orthorhombic intermetallic CaAgIn4 [Cmcm, orthorhombic] was studied in ML-r2SCAN, where its ρ(300 K) equals 20.5 uOhm cm. Mn2CrMo3N6 [C2221] was studied in ML-r2SCAN, where its ρ(300 K) equals 51 uOhm cm. tetragonal iron zinc germanide (Fe6ZnGe) [P4/mmm, tetragonal] was studied in ML-PBEsol, where its ρ(300 K) equals 18.5 uOhm cm. MgCu2Si [I41/amd] was studied in ML-r2SCAN, where its ρ(300 K) equals 10.6 uOhm cm. Within ML-r2SCAN, Y5IrAu4 [P4/mmm] is found to have a ρ(300 K) of 25.4 uOhm cm. orthorhombic Ni8Fe3Mn9B8N12 [Cmm2, orthorhombic] was studied in ML-r2SCAN, where its ρ(300 K) equals 73 uOhm cm. Within ML-r2SCAN, orthorhombic Mn4SbAs3Se4 [Pmn2_1, orthorhombic] is found to have a ρ(300 K) of 74 uOhm cm. Within ML-r2SCAN, hexagonal Hf5GeSb3 [P6_3/mcm, hexagonal] is found to have a ρ(300 K) of 62 uOhm cm.